# A fitted model's guesses (not calculations)

With ML-r2SCAN+rVV10 with HSE06 band edges, we obtain for the orthorhombic TlI(001)/rhombohedral GeTe(11$\bar{2}$0) heterojunction a CBO (TlI − GeTe) of 0.26 eV.
Calculations on the cubic Ag$_{2}$MoO$_{4}$(111)/rhombohedral Sr$_{2}$NBr(10$\bar{1}$4) heterojunction with ML-r2SCAN+rVV10 with HSE06 band edges yield a CBO (Ag$_{2}$MoO$_{4}$ − Sr$_{2}$NBr) of -0.84 eV.